Estimates for ideal, clean interfaces

Formula, Theory, Remark, Result
rhombohedral B₁₃C₂ (01-12) deposited on GdFeO3-type SrRuO₃ (100), ML-estimated r2SCAN+rVV10, -, work per unit area to separate the interface into two free surfaces 2.96 J m⁻²
TiSi₂ (010) [Cmcm] deposited on orthorhombic TaVO₅ (100), ML-estimated r2SCAN+rVV10, this method failed a lab check: work of separation, work per unit area to separate the interface into two free surfaces 1.06 J m⁻²
tetragonal CaMoO₄ (001) deposited on monoclinic La₂SiO₅ (100), ML-estimated r2SCAN+rVV10, -, work per unit area to separate the interface into two free surfaces 0.8 J m⁻²
tetragonal TiAl (001) deposited on monoclinic XeF₃ (10-1), ML-estimated r2SCAN+rVV10, this method failed a lab check: work of separation, work per unit area to separate the interface into two free surfaces 7.43 J m⁻²
MgCu2-type ZrW₂ (110) deposited on L12 Ni₃Si (100), ML-estimated r2SCAN+rVV10, -, work per unit area to separate the interface into two free surfaces 5.23 J m⁻²
orthorhombic AlInN₂ (100) [wurtzite (11-20)] deposited on orthorhombic CaSnO₃ (010), ML-estimated r2SCAN+rVV10, -, work per unit area to separate the interface into two free surfaces 3.14 J m⁻²
CaF2-type NiSi₂ (110) deposited on corundum-type Cr₂O₃ (10-11), ML-estimated r2SCAN+rVV10, this method failed a lab check: work of separation, work per unit area to separate the interface into two free surfaces 1.58 J m⁻²
tetragonal Ta₂Si (112) deposited on trigonal Sc₂C (10-10), ML-estimated r2SCAN+rVV10, -, work per unit area to separate the interface into two free surfaces 2.83 J m⁻²
hexagonal WN (10-10) deposited on orthorhombic BaI₂ (101), ML-estimated r2SCAN+rVV10, this method failed a lab check: work of separation, work per unit area to separate the interface into two free surfaces 0.4 J m⁻²
cubic CaO (100) deposited on tetragonal RuIn₃ (101), ML-estimated r2SCAN+rVV10, -, work per unit area to separate the interface into two free surfaces 0.73 J m⁻²
cubic YPd₃ (100) deposited on cubic GaAs (110), ML-estimated r2SCAN+rVV10, this method failed a lab check: work of separation, work per unit area to separate the interface into two free surfaces 2.23 J m⁻²
B2 HoHg (110) deposited on cubic TiIr₃ (110), ML-estimated r2SCAN+rVV10, -, work per unit area to separate the interface into two free surfaces 4.1 J m⁻²
hexagonal Ru₇B₃ (10-10) deposited on hexagonal Co (10-11), ML-estimated r2SCAN+rVV10, -, work per unit area to separate the interface into two free surfaces 4.71 J m⁻²
Ni (111) coating on C40-structured TaSi₂ (11−21), ML-estimated r2SCAN+rVV10, "this method has passed no lab check, and failed one on pairs that react", reversible work per unit area to separate the interface into two free surfaces 4.46 J m⁻²
hexagonal ScB₂ (0001) deposited on monoclinic Nb₆C₅ (021), ML-estimated r2SCAN+rVV10, -, work per unit area to separate the interface into two free surfaces 4.25 J m⁻²
cubic TiRu (100) deposited on orthorhombic RuP₂ (001), ML-estimated r2SCAN+rVV10, this method failed a lab check: work of separation, work per unit area to separate the interface into two free surfaces 4.16 J m⁻²